Machine-learning estimates (not first-principles results)

monoclinic aluminium tantalate (AlTaO4) (C2/m), Ti_Ta defect, optimal growth conditions for forming the defect by ML-r2SCAN with HSE06 band edges (remark: further charges may be stable) => defect formation energy with E_F halfway between the VBM and CBM 0.38 eV
orthorhombic In4AsP3 (Amm2), N_P defect, optimal growth conditions for forming the defect by ML-r2SCAN+rVV10 with HSE06 band edges (remark: further charges may be stable) => defect formation energy with E_F halfway between the VBM and CBM 1.57 eV
orthorhombic Be3Se2S (Cmc2_1), P_Se defect by an ML model of the study of a defect (r2SCAN+rVV10, against HSE06's band edges, with one trapped carrier's self-interaction removed) (remark: further charges may be stable) => energy of formation of the defect with the Fermi energy at the gap centre, in the growth limit that favours it 0.17 eV
MgP2O6 (C2/c), F on O's site, in the growth that favours it most by ML-r2SCAN with HSE06 band edges (remark: further charges may be stable) => defect formation energy with E_F halfway between the VBM and CBM 1.13 eV
tetragonal Be2SnSiP4 (I-4), Cr_Sn defect, optimal growth conditions for forming the defect by ML-r2SCAN with HSE06 band edges (remark: further charges may be stable) => defect formation energy with E_F halfway between the VBM and CBM 1.43 eV
BaNdGaO4 (P212121), Y on Ba's site, in the growth that favours it most by ML-r2SCAN with HSE06 band edges (remark: further charges may be stable) => defect formation energy with E_F halfway between the VBM and CBM 0.72 eV
orthorhombic iron ditelluride (FeTe2) (Pnnm), Sn_Te defect, optimal growth conditions for forming the defect by ML-r2SCAN with HSE06 band edges (remark: further charges may be stable) => defect formation energy with E_F halfway between the VBM and CBM 1.39 eV
monoclinic PmP2O6Br (C2/m), V_O defect, optimal growth conditions for forming the defect by ML-r2SCAN with HSE06 band edges (remark: further charges may be stable) => defect formation energy with E_F halfway between the VBM and CBM 1.33 eV
Cu2Ga2TeS3 (C2), N on Te's site, in the growth that favours it most by ML-r2SCAN with HSE06 band edges (remark: further charges may be stable) => defect formation energy with E_F halfway between the VBM and CBM 1.79 eV
cubic In8As7P (F-43m), Al_As defect, optimal growth conditions for forming the defect by ML-r2SCAN+rVV10 with HSE06 band edges (remark: further charges may be stable) => defect formation energy with E_F halfway between the VBM and CBM 2.13 eV
rhombohedral bismuth(III) telluride (Bi2Te3) (R-3m), Mg_Bi defect, optimal growth conditions for forming the defect by ML-r2SCAN+rVV10 with HSE06 band edges (remark: further charges may be stable) => defect formation energy with E_F halfway between the VBM and CBM 0.14 eV
SnGeO4 (Cmmm), interstitial Zn by an ML model of the study of a defect (r2SCAN, against HSE06's band edges, with one trapped carrier's self-interaction removed) (remark: further charges may be stable) => energy of formation of the defect with the Fermi energy at the gap centre, in the growth limit that favours it 0.20 eV
alpha-hafnium tungstate, V_O defect, optimal growth conditions for forming the defect by ML-r2SCAN with HSE06 band edges (remark: further charges may be stable) => defect formation energy with E_F halfway between the VBM and CBM 0.20 eV
α-zinc aluminum sulfide, Sm_Zn defect, optimal growth conditions for forming the defect by ML-r2SCAN with HSE06 band edges (remark: further charges may be stable) => defect formation energy with E_F halfway between the VBM and CBM 1.66 eV
monoclinic YCuSnS3 (P2_1/m), V_Sn defect, optimal growth conditions for forming the defect by ML-r2SCAN with HSE06 band edges (remark: further charges may be stable) => defect formation energy with E_F halfway between the VBM and CBM 0.00 eV
monoclinic ScTl2BSe2S2 (P2_1/m), V_Se defect, optimal growth conditions for forming the defect by ML-r2SCAN+rVV10 with HSE06 band edges (remark: further charges may be stable) => defect formation energy with E_F halfway between the VBM and CBM 2.20 eV
orthorhombic NaB3S5 (Pna2_1), Tb_Na defect by an ML model of the study of a defect (r2SCAN+rVV10, against HSE06's band edges) (remark: further charges may be stable) => energy of formation of the defect with the Fermi energy at the gap centre, in the growth limit that favours it 2.77 eV
tetragonal CdZnGe2P4 (I-4), Al_Zn defect, optimal growth conditions for forming the defect by ML-r2SCAN with HSE06 band edges (remark: further charges may be stable) => defect formation energy with E_F halfway between the VBM and CBM 0.23 eV
hexagonal barium monoxide (BaO) (P6_3/mmc), La_i defect by an ML model of the study of a defect (r2SCAN, against HSE06's band edges) (remark: further charges may be stable) => energy of formation of the defect with the Fermi energy at the gap centre, in the growth limit that favours it 2.43 eV
monoclinic AgBSeS (Cc), As_S defect by an ML model of the study of a defect (r2SCAN+rVV10, against HSE06's band edges) (remark: further charges may be stable) => energy of formation of the defect with the Fermi energy at the gap centre, in the growth limit that favours it 0.76 eV
orthorhombic AlSI (Pca2_1), Br_S defect by an ML model of the study of a defect (r2SCAN+rVV10, against HSE06's band edges) (remark: further charges may be stable) => energy of formation of the defect with the Fermi energy at the gap centre, in the growth limit that favours it 1.13 eV
rhombohedral La3YO6 (R-3), H_i defect by an ML model of the study of a defect (r2SCAN, against HSE06's band edges) (remark: further charges may be stable) => energy of formation of the defect with the Fermi energy at the gap centre, in the growth limit that favours it 0.80 eV
rhombohedral In2GaAlO6 (R-3), Mg_In defect by an ML model of the study of a defect (r2SCAN, against HSE06's band edges, with one trapped carrier's self-interaction removed) (remark: further charges may be stable) => energy of formation of the defect with the Fermi energy at the gap centre, in the growth limit that favours it 0.97 eV
SrB2S4 (P21/c), interstitial H, in the growth that favours it most by ML-r2SCAN with HSE06 band edges (remark: further charges may be stable) => defect formation energy with E_F halfway between the VBM and CBM 1.52 eV